# Properties predicted by machine learning for possibly hypothetical materials (not first-principles results)

We ran ML-r²SCAN on SrLu3O (Pmmm, no. 47) and found that its C66 is 36.7 GPa.
We ran ML-r2SCAN shifted to the HSE06 gap on W2CuYO8 (P-1, no. 2) and found that its ideal PCE at 0.5 μm absorber thickness (direct transitions only) is 8.9 %.
We ran ML-r²SCAN on TlCa3F7 (C2/m) and found that its energy separation to the next conduction band is 0.97 eV.
When Nb6CoZn (Pm-3) is calculated with ML-r²SCAN, the average interband ε₂ between 800 and 2500 nm is 71.8.
We ran ML-r²SCAN on CaPdGe2 (Amm2) and found that its C13 is 57 GPa.
We ran ML-r²SCAN on RhHfTe (F-43m, no. 216) and found that its T_Debye is 223 K.
We ran ML-HSE06 on a native antimony interstitial in InSb (F-43m, no. 216) (remark: further charges may be stable) and found that its (0/-) thermodynamic transition level below the conduction band edge is 0.01 eV.
When Pb6RuCl10 (P-1) is calculated with ML-r2SCAN+rVV10, the gap to the next-higher conduction band in the same spin channel is 0.17 eV.